Machine-learning estimates, not calculations

NdOCl(001) covered by Li$_{3}$NbO$_{4}$(100) by surrogate r²SCAN+rVV10 -> work of interfacial separation 0.33 J/m2
R-3m NaTmS2(0001) on P4/nmm LaOF(101) by surrogate r²SCAN+rVV10 -> work of interfacial separation 0.67 J/m2
Zn$_{3}$P$_{2}$(100) covered by Ta(110) by surrogate r²SCAN+rVV10 (remark: this method failed a lab check: work of separation) -> work of interfacial separation 3.2 J/m2
HfS3(001) on a BaSnF6(01-12) substrate by surrogate r²SCAN+rVV10 -> work of interfacial separation 0.23 J/m2
Mg(0001) covered by Zr$_{5}$Ge$_{3}$(0001) by surrogate r²SCAN+rVV10 -> work of interfacial separation 1.93 J/m2
Li(110) on Sn-ended Zr2SnC(0001) (211 MAX structure) by surrogate r²SCAN+rVV10 (remark: this method has passed no lab check, and failed one on pairs that react) -> work of separation (WoS) 2.29 J/m2
BaAg$_{5}$(0001) covered by TiRe(111) by surrogate r²SCAN+rVV10 -> work of interfacial separation 2.75 J/m2
TaN(10$\bar{1}$0) [P$\bar{6}$2m] covered by α-W(110) by surrogate r²SCAN+rVV10 -> work of interfacial separation 4.73 J/m2